Surrogate-model predictions

The I_O substitutional defect as a nearest neighbour of the C_Ge substitutional defect in rutile GeO2 was studied in surrogate HSE06, where its pair binding energy (C_Ge(+1) + I_O(+2) → C_Ge–I_O(+3)) equals 1.8 eV. Within estimated HSE06, vacancy-assisted As on O sites (with V_O) with charge +1 in Ga2O3 (β-phase) is found to have a migration barrier of 2.64 eV. Within ML-estimated HSE06, Ag occupying one Si site and one Li atom in an interstitial position on neighbouring sites in ZrSiO4 in I41/amd (remark: shallow levels aren't counted) is found to have an energy of the 0/-1 transition above the valence band top of 1.78 eV. A complex of C substituting for As and W at an In site in CuAu-I ordered InGaAs2 in P-4m2 (an ordered alloy) was studied in ML-estimated HSE06, where its energy lowering upon pairing, C_As(-1) + W_In(+1) → C_As–W_In(0) equals 0.38 eV. Ti on the Ga site next to a Li interstitial in wurtzite GaN was studied in ML-predicted HSE06, where its binding energy (positive if they attract) (Ti_Ga(+1) + Li_i(+1) → Ti_Ga–Li_i(+2)) equals -0.38 eV. Zn substituting for La with a single Al atom replacing La as its nearest neighbour in rhombohedral LaAlO3 in R-3c was studied in estimated HSE06, where its binding energy with pair and constituents neutral equals 0.4 eV. A complex of substitutional aluminum on the magnesium sublattice and iron at a magnesium site in rock-salt MgO was studied in ML-HSE06, where its binding energy in the neutral charge state equals 1.04 eV. The nearest-neighbour pair of a single Mn interstitial and the S-on-Si substitution in silicon was studied in estimated HSE06 (remark: shallow levels aren't counted), where its transition level for +2/+1 relative to the VBM equals 0.12 eV. Within estimated HSE06, a single Si atom replacing Ga and Li at an interstitial site on neighbouring sites in zinc-blende GaSb is found to have a fixed-charge binding energy for Si_Ga(+1) + Li_i(+1) → Si_Ga–Li_i(+2) of -0.28 eV. Within surrogate r2SCAN, interstitial As diffusion in Sc2O3 in Ia-3 (bixbyite, charge +3) is found to have a migration energy of 1.85 eV. Within surrogate r2SCAN, Ge hopping via vacancies in ZrN in Fm-3m (rock-salt, on N's site, paired with a vacancy of N) is found to have a diffusion barrier of 3.84 eV. The Li_Hf-Si_Hf complex in baddeleyite-type HfO2 was studied in ML-predicted HSE06, where its charge-conserving binding energy for Li_Hf(+1) + Si_Hf(0) → Li_Hf–Si_Hf(+1) equals 1.28 eV. A nearest-neighbor pair of an O atom occupying a C site and Au in place of one C atom in cubic diamond (C) was studied in ML-predicted HSE06, where its binding energy (positive if they attract) (Au_C(-2) + O_C(-1) → Au_C–O_C(-3)) equals 3.79 eV. Mo on Al's site next to S on O's site in α-Al2O3 was studied in surrogate HSE06, where its binding energy of the pair in charge state +3 equals 0.66 eV. Within ML-r2SCAN, the B interstitial in charge state +1 in garnet Y3Al5O12 is found to have a diffusion barrier of 1.25 eV. Within ML-estimated HSE06, the Li_Si-Li_Si complex in α-quartz SiO2 in P3221 is found to have a fixed-charge binding energy (q = +1) of 3.89 eV. Within surrogate HSE06, Mg occupying one Si site paired with interstitial F at nearest-neighbour distance in 4H-SiC (remark: shallow levels aren't counted) is found to have an energy of the +1/0 transition above the valence band top of 0.52 eV. Lutetium on the indium site paired with molybdenum at an indium site in bixbyite In2O3 was studied in surrogate HSE06 (remark: shallow levels aren't counted), where its depth of the +3/+2 level below the CBM equals 0.97 eV. Interstitial Co with one Bi atom in place of a host Ge atom as its nearest neighbour in germanium was studied in ML-estimated HSE06, where its energy gain upon Bi_Ge(+1) + Co_i(+1) + 2 e⁻ → Bi_Ge–Co_i(0) equals -0.09 eV. The -1 state of Ga(Be) diffusing via V(Be) in BeO in P63mc (wurtzite) was studied in ML-estimated HSE06, where its energy barrier for diffusion (excluding formation) equals 1.97 eV. Within ML-r2SCAN, P migration by the interstitial mechanism in YOF in R-3m (rhombohedral, charge +1) is found to have a long-range migration barrier of 1.29 eV. Within ML-r2SCAN, sulfur migration by the vacancy mechanism in YF3 in Pnma (orthorhombic, on F's site, paired with a vacancy of F, charge 0) is found to have a kinetic barrier to long-range diffusion of 1.16 eV. Within ML-HSE06, the Ga_Ti-K_Ti pair in anatase TiO2 in I41/amd is found to have an energy gain upon Ga_Ti(-1) + K_Ti(0) → Ga_Ti–K_Ti(-1) of 0.76 eV. Interstitial Ti atoms [+2] in Cu2O (cuprite) was studied in ML-estimated r2SCAN, where its migration energy equals 0.62 eV. Within surrogate HSE06, C at a N site next to Zn substituting for Si in beta-Si3N4 is found to have a fixed-charge binding energy (q = +2) of 2.66 eV. Within ML-estimated HSE06, the In_Sn-Ti_Sn pair in rutile SnO2 in P42/mnm is found to have a complex binding energy, In_Sn(0) + Ti_Sn(0) → In_Sn–Ti_Sn(0) of 0.51 eV. The Be interstitial directly beside a single O interstitial in CaF2 in Fm-3m was studied in surrogate HSE06, where its energy gain upon Be_i(+2) + O_i(-2) → Be_i–O_i(0) equals 3.25 eV. Li occupying one Al site and substitutional Cd on the Al site on neighbouring sites in 2H-AlN was studied in ML-estimated HSE06 (remark: shallow levels aren't counted), where its energy of the +1/0 transition above the valence band top equals 0.39 eV. Within ML-HSE06, a nearest-neighbor pair of Hf on the La site and substitutional Fe on the La sublattice in A-La2O3 is found to have a binding energy with the Fermi level at the conduction band's bottom of 0.28 eV. Within ML-HSE06, cadmium at a silicon site paired with lithium at a silicon site in orthorhombic Si2N2O (remark: shallow levels aren't counted) is found to have a position of the -3/-4 level above the VBM of 3.4 eV. Within ML-estimated HSE06, cadmium substituting for hafnium paired with tantalum on the zirconium site in HfZrO4 in Pc (an ordered alloy) is found to have a pair binding energy (Cd_Hf(-2) + Ta_Zr(0) → Cd_Hf–Ta_Zr(-2)) of 0.18 eV. Within estimated HSE06, a complex of Sn occupying one Mo site and substitutional Sn on the Mo site at nearest-neighbour separation in 2H-MoS2 in P63/mmc is found to have a pair binding energy for a Fermi level at the valence band's top of 0.04 eV.